ML estimates (not simulated directly)

Y3Ag7Ir4 (space group P4/mmm) by ML-r2SCAN meta-GGA → heat of formation -0.29 eV atom⁻¹
LiCa3Ti6Al11 (space group R3m, No. 160) by ML-r2SCAN meta-GGA → electrical resistivity at 300 K 79 μΩ·cm
amorphous SiO2/HfO2 stack with an oxide layer whose cations are 50% aluminum and 50% germanium by ML-r2SCAN meta-GGA (remark: a learned potential made the glass; this method failed a lab check; the HfO2 is largely crystalline) → gate threshold voltage shift 0.121 V
ZnNiP2O7 (space group C2) by ML-r²SCAN+U and HSE06 → high-frequency dielectric constant 3.01